ML estimates for materials that may not exist (not first-principles results).

| formula | symmetry | system | functional | result |
|---|---|---|---|---|
| Nb3CuAg | I4/mmm, #139 | (001) surface | ML-RPBE | O adsorption energy (RPBE) 0.54 eV |
| SrNi4Ag | F-43m, #216 | (111) surface | an ML model of the study of adsorption in HSE06 (starting from r²SCAN's structures) | HSE06-calculated hydrogen adsorption energy ΔE_H -0.92 eV |
| Cd6Ge6SbAs2P9 | P-1, #2 | (100) surface | an ML model of the study of adsorption in HSE06 (starting from r²SCAN's structures) | HSE06-calculated oxygen adsorption energy ΔE_O 0.30 eV |
| Ca4AgIn3 | P4/mmm, #123 | (112) surface | ML-RPBE | N adsorption energy (RPBE) 0.00 eV |